Estimated by a model fitted to DFT

film of LaZn(110) [Pm-3m] on PtSi(101) [Pnma] by estimated r2SCAN+rVV10 => interfacial work of separation 2.87 J/m2
P-4m2 InGaSb2(001) [zincblende (100)] on Amm2 BaTiO3(100) by estimated r2SCAN+rVV10 => interfacial work of separation 0.73 J/m2
film of ZrS2(0001) [P-3m1] on SnS2(0001) [P-3m1] by estimated r2SCAN+rVV10 => interfacial work of separation 0.26 J/m2
film of ZrTe2(0001) [P-3m1] on Ni3Ge(100) [Pm-3m] by estimated r2SCAN+rVV10 => interfacial work of separation 1.87 J/m2
P6/mmm ThNi2(10-10) on C2/m AlNbO4(001) by estimated r2SCAN+rVV10 (remark: this method failed a lab check: work of separation) => interfacial work of separation 1.62 J/m2
P63mc Ru7B3(0001) on Pm-3n Nb3Au(111) by estimated r2SCAN+rVV10 => interfacial work of separation 5.93 J/m2
film of TiN(100) [Fm-3m] on Ca4Al6O13(100) [I-43m] by estimated r2SCAN+rVV10 (remark: this method failed a lab check: work of separation) => interfacial work of separation 0.85 J/m2
Fm-3m InTe(100) on I-4 ZnGa2Te4(001) by estimated r2SCAN+rVV10 (remark: this method failed a lab check: work of separation) => interfacial work of separation 0.68 J/m2
P63/mmc Ti2InN(0001) on Cmcm FeAl6(001) by estimated r2SCAN+rVV10 => interfacial work of separation 3.75 J/m2
film of Pb(110) [Fm-3m] on Ta2Te3(20-1) [C2/m] by estimated r2SCAN+rVV10 => interfacial work of separation 0.57 J/m2
film of HfSe2(0001) [P-3m1] on ZnS(111)A [F-43m] by estimated r2SCAN+rVV10 => interfacial work of separation 0.29 J/m2
film of Cu3Au(100) [Pm-3m] on ZrN(100) [Fm-3m] by estimated r2SCAN+rVV10 => interfacial work of separation 2.42 J/m2